Machine-learning estimates, not calculations

* F-43m ZnS(110) covered by Pm-3m K$_3$AuO(110): ML-r2SCAN+rVV10 work of separation 0.63 J m⁻²
* Pm-3m HoMg(110) on P-6m2 WC(11-20): ML-r2SCAN+rVV10 work of separation 3.37 J m⁻²
* P-6m2 MoC(10-10) on Pm-3m LaMg(100): ML-r2SCAN+rVV10 work of separation 4.1 J m⁻²
* P6$_3$/mmc Cr$_2$AlC(0001) covered by P6$_3$/mmc MnAs(10-10): ML-r2SCAN+rVV10 work of separation 3.18 J m⁻²